## SrLaIrH6Te (space group P2_1)
ML-r²SCAN results
average electron effective mass: 0.94 mₑ

## Sr2LaScO5 (space group C2/c)
ML-r²SCAN results
average electron effective mass: 1.05 mₑ

## Ag2NiF4 (space group Aea2)
ML-r2SCAN+rVV10 results
average electron effective mass: 0.50 mₑ

## K2BaZn2S4 (space group C2/m)
ML-r2SCAN+rVV10 results
average electron effective mass: 0.37 mₑ

## Ba3Sr3Te2Mo2O18 (space group P-1)
ML-r²SCAN results
average electron effective mass: 4.3 mₑ

## Cs3Sr2PaS6 (space group R3)
ML-r2SCAN+rVV10 results
average electron effective mass: 22.1 mₑ

## Bi2MgPtO6 (space group P2_1/c)
ML-r²SCAN results
average electron effective mass: 0.84 mₑ

## K2RuBr6 (space group C2/m)
ML-r2SCAN+rVV10 results
average electron effective mass: 7.6 mₑ

## CuMn5Cl12 (space group C2/m)
ML-r2SCAN+U+rVV10 results
average electron effective mass: 8.5 mₑ

## Rb2LaPuSe4 (space group P2/m)
ML-r2SCAN+rVV10 results
average electron effective mass: 14.0 mₑ

## EuInGa2AuSe6 (space group P1)
ML-r2SCAN+rVV10 results
average electron effective mass: 0.35 mₑ

## Gd2Nb3Br9 (space group C2/m)
ML-r2SCAN+rVV10 results
average electron effective mass: 10.0 mₑ